Machine-learning estimates, not calculations

Q: What does surrogate HSE06 give for the Ta_Al-Li_i pair in zinc-blende AlAs in F-43m?
A: The binding energy evaluated at the valence band's top is -0.66 eV.

Q: What does ML-estimated HSE06 give for As on O's site next to Y on Hf's site in baddeleyite-type HfO2 (remark: shallow levels aren't counted)?
A: The (+1/0) level measured from the valence band maximum is 2.44 eV.

Q: What does ML-predicted HSE06 give for Ca at a Zr site next to Re on the Hf site in HfZrO4 in Pc (an ordered alloy) (remark: shallow levels aren't counted)?
A: The transition level above valence band (-3/-4) is 5.15 eV.

Q: What does estimated HSE06 give for a Cl interstitial paired with interstitial Na in diamond cubic Si in Fd-3m?
A: The fixed-charge binding energy for Cl_i(0) + Na_i(+1) + e⁻ → Cl_i–Na_i(0) is 0.6 eV.

Q: What does ML-predicted r2SCAN give for F_As with a neighbouring V_As with charge +3 in InGaAs2 in P-4m2 (ordered zinc-blende)?
A: The migration barrier is 2.13 eV.

Q: What does surrogate HSE06 give for P_Ge + V_Ge complex in the -1 charge state in Ge in Fd-3m (diamond-cubic)?
A: The migration barrier is 1.53 eV.

Q: What does ML-HSE06 give for a vacancy left by a missing W atom and C on the W sublattice on neighbouring sites in bulk 2H-WSe2?
A: The stabilization energy of the pair in C_W(-1) + v_W(-1) → C_W–v_W(-2) is 0.69 eV.

Q: What does ML-estimated HSE06 give for Hf on Ga's site next to interstitial H in wurtzite GaN in P63mc?
A: The reaction energy gain for Hf_Ga(+1) + H_i(-1) → Hf_Ga–H_i(0) is 1.19 eV.

Q: What does ML-estimated HSE06 give for O(i) with charge 0 in zinc-blende GaAs?
A: The migration barrier is 2.06 eV.

Task: estimate the estimated HSE06 result for Ta at a site normally held by Al adjacent to a single F interstitial in alpha-Al2O3 in R-3c.
Answer: defect-pair binding energy for Ta_Al(+1) + F_i(-1) → Ta_Al–F_i(0) 1.05 eV

Q: What does ML-predicted HSE06 give for a complex of a Ba atom occupying a Sc site and W replacing a Sc atom in bixbyite Sc2O3?
A: The binding energy (positive if they attract) (Ba_Sc(-1) + W_Sc(+1) → Ba_Sc–W_Sc(0)) is 0.5 eV.

Q: What does estimated HSE06 give for substitutional Ti on the Zn sublattice beside Cl in place of one S atom in zinc-blende ZnS in F-43m?
A: The binding energy (positive if they attract) (Cl_S(+1) + Ti_Zn(+1) → Cl_S–Ti_Zn(+2)) is -0.34 eV.

Q: What does estimated HSE06 give for one O atom in place of a host C atom directly beside Co occupying one C site in C in Fd-3m (remark: shallow levels aren't counted)?
A: The transition level above valence band (-1/-2) is 4.6 eV.

Task: estimate the ML-estimated HSE06 result for interstitial H paired with an extra, interstitial Mn atom in β-Ga2O3 (remark: shallow levels aren't counted).
Answer: +4/+3 ionization level above the VBM 1.07 eV

Task: estimate the ML-r2SCAN result for As_O–V_O pair carrying total charge +1 in TiO2 in P42/mnm (rutile).
Answer: migration energy 1.8 eV

Task: estimate the estimated HSE06 result for one C atom in place of a host Al atom directly beside the Na-on-Al substitution in wurtzite AlN (remark: shallow levels aren't counted).
Answer: transition level above valence band (+1/0) 0.91 eV

Q: What does surrogate HSE06 give for an empty Si lattice site with the Pt_Si substitutional defect as its nearest neighbour in 4H-SiC?
A: The fixed-charge binding energy (q = -1) is 1.01 eV.

Task: estimate the ML-HSE06 result for Nb substituting for Si in the first coordination shell of the O-on-N substitution in β-Si3N4.
Answer: binding energy of the pair in charge state 0 1.75 eV

Task: estimate the surrogate HSE06 result for the N_O substitutional defect next to Nb substituting for Be in wurtzite BeO.
Answer: neutral binding energy 5.52 eV

Q: What does estimated r2SCAN give for Be(i), q = 0 in SnO (tetragonal)?
A: The migration barrier is 0.97 eV.

Q: What does estimated HSE06 give for Be on Si's site next to P on Si's site in α-quartz SiO2 in P3221?
A: The complex binding energy for total charge -3 is -0.74 eV.

Q: What does ML-HSE06 give for Be on the Cd sublattice next to As at a site normally held by Te in zinc-blende CdTe (remark: shallow levels aren't counted)?
A: The +1/-1 ionization level above the VBM is 0.28 eV.

Q: What does ML-HSE06 give for Ru in interstitial configuration, q = 0 in MoS2 (bulk 2H)?
A: The migration barrier is 1.33 eV.

Q: What does ML-predicted HSE06 give for Sc on B's site next to a vacancy of B in cubic BN?
A: The binding energy (positive if they attract) (Sc_B(0) + v_B(-1) → Sc_B–v_B(-1)) is 1.61 eV.

Q: What does ML-predicted HSE06 give for a single Ge atom replacing In next to S occupying one O site in bixbyite In2O3 in Ia-3?
A: The Fermi-level-dependent binding energy at the host's own trapped hole's level is -1.13 eV.

Q: What does estimated HSE06 give for Se on O's site next to interstitial Cu in rutile GeO2 in P42/mnm (remark: shallow levels aren't counted)?
A: The +5/+3 thermodynamic level below the CBM is 3.67 eV.

Q: What does surrogate HSE06 give for a complex of Al at a Si site and Cu in place of one Si atom in ZrSiO4 in I41/amd (remark: shallow levels aren't counted)?
A: The (-2/-3) level measured from the valence band maximum is 2.62 eV.

Q: What does estimated HSE06 give for a complex of a Si vacancy and a Ni interstitial in zinc-blende SiGe in F-43m (an ordered alloy)?
A: The charge-neutral pair binding energy is 1.15 eV.

Task: estimate the ML-r2SCAN result for S in interstitial configuration in the -2 charge state in crystalline InGaZnO4, with Ga and Zn ordered in rows.
Answer: rate-limiting migration barrier 1.16 eV

Q: What does ML-predicted HSE06 give for Cu substituting for Zr next to one Mg atom in place of a host Zr atom in monoclinic ZrO2?
A: The binding energy of the neutral pair is 1.09 eV.

Task: estimate the ML-r2SCAN result for W_i [+1] in ZnSe (zinc-blende).
Answer: migration enthalpy 0.96 eV

Q: What does ML-predicted HSE06 give for Ge on La's site next to W on La's site in hexagonal La2O3 in P-3m1 (remark: shallow levels aren't counted)?
A: The distance of the -2/-3 level below the conduction band is 0.73 eV.